Compound & Space group & Case & Functional & Remark & Result \\
\hline
non-crystalline BC (atomic ratio B:C = 6:94, mass density 3.090 g cm⁻³) & - & - & ML-r2SCAN+rVV10 & a learned potential made the glass & modulus of elasticity 688 GPa \\
NaNbO3/KTaO3 on La0.5Y0.5Sc0.75Lu0.25O3(001) & - & - & an ML model of a dielectric-dependent hybrid+SOC & this method failed a lab check & valence band offset E$_{v}$(NaNbO$_{3}$) − E$_{v}$(KTaO$_{3}$) 0.2 eV \\
NaCl(100) on top of MoO$_{3}$(100) & - & - & ML-r2SCAN+rVV10 with HSE06 band edges & - & valence band offset E$_{v}$(NaCl) − E$_{v}$(MoO$_{3}$) 1.9 eV \\
Tl(0001) on BaO(110) (rock salt structure) & - & - & ML-r2SCAN+rVV10 & this method failed a lab check & ideal work of separation (W$_{sep}$) 0.8 J/m2 \\
Fe$_{2}$B (131) & C222 & - & ML-DFT-r2SCAN & - & WF 4.4 eV \\
P & Cmce & dilute substitutional B dopant & ML-r2SCAN+rVV10 & - & impurity solution energy relative to its pure element 0.9 eV \\
amorphous Hf0.7Sc0.3O1.85 on monolayer WSe2 & - & - & ML-r2SCAN with hybrid band edges & a learned potential made the glass; this method failed a lab check & ΔE$_{c}$ (Hf$_{0.7}$Sc$_{0.3}$O$_{1.85}$ minus WSe$_{2}$) 1.7 eV \\
interface of In$_{x}$Al$_{1-x}$As (x = 0.9375) with In$_{x}$Al$_{1-x}$As (x = 0.25), strained to GaAs (001) & - & - & ML-HSE06+SOC & this method failed a lab check & valence band offset E$_{v}$(In$_{0.9375}$Al$_{0.0625}$As) − E$_{v}$(In$_{0.25}$Al$_{0.75}$As) 0.6 eV \\
Cs2BeSnTe4 & Fddd & - & ML-r2SCAN+rVV10 & - & m$_{h}$ 0.9 m₀ \\
amorphous S28Ga28Se44 & - & - & ML-r2SCAN+rVV10 & a learned potential made the glass & modulus of elasticity 26 GPa \\
Ti$_{2}$Si & Pnma & - & ML-r2SCAN, quasi-harmonic to first order & - & average linear CTE at room temperature (r2SCAN) 8 10⁻⁶/K \\
Ba$_{6}$PdSe$_{5}$ & C2/m & - & ML-DFT-r2SCAN & - & electron band mass 1.6 m₀ \\
a-AgSb (atomic ratio Ag:Sb = 83:17) & - & - & ML-r2SCAN+rVV10 & a learned potential made the glass & per-atom formation energy 0.1 eV atom⁻¹ \\
Pm-3m SmRh(100) on P-1 HfZrO4(101) [baddeleyite (-101)], fit 2 & - & - & ML-r2SCAN+rVV10 with HSE06 band edges & this method failed a lab check; 4f levels left out & n-type SBH 1.1 eV \\
Te$_{2}$SiRhO$_{6}$ (10-12) & P6$_{3}$mc & - & ML-DFT-r2SCAN & - & E$_{surf}$ 0.5 J/m2 \\
Dy$_{20}$Co$_{7}$CuIr$_{4}$ & P-3m1 & - & ML-DFT-r2SCAN & - & heat of formation -0.3 eV atom⁻¹ \\
Ga$_{2}$PdSeS$_{3}$ (100) & C2/m & - & ML-DFT-r2SCAN & - & IP 5.9 eV \\
Ba$_{2}$GeTe$_{4}$ & P-43m & - & ML-r2SCAN+rVV10 & - & electron band mass 0.4 m₀ \\
VNi$_{3}$ deposited on InAlP$_{2}$(110) & - & - & ML-DFT-r2SCAN & - & interfacial energy 0.6 J/m2 \\
non-crystalline Zn$_{28.8}$In$_{7.6}$Ga$_{4.5}$Si$_{4}$O$_{55.1}$ & - & - & ML-r2SCAN+rVV10 & a learned potential made the glass & modulus of elasticity 94 GPa \\
SrPd$_{3}$Au$_{9}$ (20-3) & C2/m & - & ML-DFT-r2SCAN & - & energy of adsorption of CO (r²SCAN meta-GGA) -1.5 eV \\
Pb & I4$_{1}$/amd & dilute P impurity & ML-DFT-r2SCAN & - & impurity solution energy relative to its pure element 0.6 eV \\
LiPrO$_{2}$ & P2$_{1}$/c & substitutional Sc on the Pr site & ML-DD-RSH-CAM & further charges may be stable; 4f levels left out & charge-state transition level (-/0) referenced to the VBM 5.6 eV \\
Sc$_{3}$ZnFeNiO$_{8}$ & Cmm2 & - & ML-DFT-HSE06 & - & clamped-ion dielectric permittivity ε(∞) 4.3 \\
YGa(BO$_{3}$)$_{2}$ & R-3 & - & ML-DFT-r2SCAN & - & clamped-ion dielectric permittivity ε(∞) 3.3 \\
LaCuGe & P-6m2 & - & ML-DFT-r2SCAN & - & estimated E$_{gap}$ 0.0 eV \\
SrCaTbSbO$_{6}$ (-112) & P-1 & - & ML-DFT-r2SCAN & 4f levels left out & IP 5.6 eV \\
Ti$_{4}$Cr$_{2}$GeN$_{5}$ & C2/m & - & ML-r2SCAN, quasi-harmonic to first order & - & average linear CTE at room temperature (r2SCAN) 8 10⁻⁶/K \\
CaNb$_{2}$CN$_{2}$ (0001) & P-3m1 & - & ML-DFT-r2SCAN & - & E$_{surf}$ 1.8 J/m2 \\
1T-TaS$_{2}$/monolayer TiS$_{3}$ & - & - & ML-r2SCAN+rVV10 & - & unrelaxed work of separation W$_{sep}$ 0.3 J/m2 \\
AgCl(110) on top of ZnGeP$_{2}$(110) & - & - & ML-r2SCAN+rVV10 & this method failed a lab check & separation work 1.1 J/m2 \\
ekanite (Ca$_{2}$ThSi$_{8}$O$_{20}$) & - & substitutional Li on the Ca site & ML-DFT-HSE06 & further charges may be stable & charge-state transition level (-/0) referenced to the VBM 1.2 eV \\